Task: estimate the ML-r2SCAN with HSE06 band edges result for the interface between VB and AlAs(001) (remark: this method failed a lab check).
Answer: barrier height ΦBn 0.9 eV